Compound & Space group & Case & Method & Energy of occupied surface states above the valence band maximum [eV] \\
\hline
Sc₇NiI₁₂ & R3̄, rhombohedral & (0001) surface & ML-r²SCAN+rVV10 & 0.161 \\
TiGdSbO₆ & P3̄1c, trigonal & (101̄2) surface & ML-r2SCAN meta-GGA & 0.511 \\
Bi₂Y₄Se₉ & Pnma, orthorhombic & (201) surface & ML-r²SCAN+rVV10 & 0.257 \\
strontium dialuminate (SrAl₄O₇) & C2/c, monoclinic & (201̄) surface & ML-r2SCAN meta-GGA & 0.64 \\
aluminium orthovanadate (AlVO₄) & Cmcm, orthorhombic & (110) surface & ML-r2SCAN meta-GGA & 0.91 \\
MnSrTeO₆ & P312, trigonal & (112̄2) surface & ML-r2SCAN meta-GGA & 1.07 \\
Nb₇BiB₈O₃₂ & I4̄2m, tetragonal & (100) surface & ML-r2SCAN meta-GGA & 0.284 \\
MgSnTeO6 & P-31c & (10-10) surface & ML-r²SCAN+U & 0.80 \\
ScPO4 & C2221 & (011) surface & ML-r2SCAN meta-GGA & 0.77 \\
GaAc₃O₆ & R3̄, rhombohedral & (314̄2) surface & ML-r2SCAN meta-GGA & 0.305 \\
NbBe₄NaO₇ & P6₃mc, hexagonal & (112̄0) surface & ML-r2SCAN meta-GGA & 0.63 \\
CuBa₃Sb₂O₉ & P6₃/mmc, hexagonal & (0001) surface & ML-r²SCAN+U & 0.176 \\
CsBaSF & P4/nmm, tetragonal & (101) surface & ML-r2SCAN meta-GGA & 0.375 \\
zinc aluminum sulfide (ZnAl₂S₄) & I4̄, tetragonal & (001) surface & ML-r2SCAN meta-GGA & 1.28 \\
manganese(II) diarsenate (Mn₂As₂O₇) & C2/m, monoclinic & (111̄) surface & ML-r²SCAN+U & 0.327 \\
NbLuSe₄ & I4₁/a, tetragonal & (001) surface & ML-r2SCAN meta-GGA & 0.124 \\